# Values estimated by a neural network for known or invented materials (not first-principles results)

BaNb4O6(001) on top of LaSF(001) by ML-r²SCAN+rVV10 with HSE06 band edges (remark: this method failed a lab check) -> Schottky barrier height for electrons -0.29 eV
Se-In glass (3 at.% In, balance Se) by ML-r²SCAN with HSE06's shift (remark: a learned potential made the glass; this method failed a lab check) -> predicted optical band gap Eg from the Tauc plot 1.41 eV
RhSb on InP(110) by ML-r2SCAN -> interfacial energy per unit area (γ_int) 0.63 J/m²
P213 RhSi(100) on P63/mmc Os(0001) by ML-r²SCAN+rVV10 (remark: this method failed a lab check) -> work of separation (WoS) 4.11 J/m²
rhombohedral Rb2KAu3As2 (R-3m) by ML-r²SCAN+rVV10 -> heat of formation -0.55 eV atom⁻¹
MgMn2Sb2 (P-3m1) by ML-r²SCAN+rVV10 (remark: without LO-TO splitting) -> ω_max(Γ) 222 cm^-1
tetragonal (NH4)2ReI6 (P4/mnc) by ML-r²SCAN+rVV10 -> effective mass of a hole (m*h) 1.75 m₀
Ni21B16Ir3Pd16 (C2/m) by ML-r2SCAN -> predicted VBM–CBM gap 0.00 eV
Ta2Se/1L-HfS2 contact by ML-r²SCAN+rVV10 -> unrelaxed interfacial cleavage energy 0.38 J/m²
PSe glass by ML-r²SCAN+rVV10 (remark: a learned potential made the glass) -> modulus of elasticity in tension 15.2 GPa
junction between InGaAs (In fraction 0.3125) and In0.625Al0.125Ga0.25As on a (001) Zn0.3125Cd0.6875Se substrate by ML-HSE06 with spin–orbit coupling (remark: this method failed a lab check) -> valence band lineup (In0.3125Ga0.6875As measured from In0.625Al0.125Ga0.25As) 0.17 eV
tetragonal ordered GaSb0.2As0.8 (I-4) by ML-r2SCAN -> clamped-ion permittivity ε∞ computed with the r2SCAN functional 12.4
Al(111) on top of Al5C3N(0001) by ML-r²SCAN+rVV10 with HSE06 band edges (remark: this method failed a lab check) -> Schottky barrier height for electrons 0.67 eV
amorphous Ge53N47 at 2.268 g/cm³ by ML-r²SCAN+rVV10 (remark: a learned potential made the glass) -> modulus of elasticity in tension 121 GPa
trigonal SrMg2As2 (P-3m1), Sr-on-Mg antisite defect (SrMg), in the growth that favours it most by ML-r²SCAN+rVV10 with HSE06 band edges (remark: further charges may be stable) -> energy of defect formation with the Fermi level at the gap centre 1.05 eV
Ba9Sn5Br16 (P3m1) by ML-r²SCAN+D4 -> rigidity modulus 9.3 GPa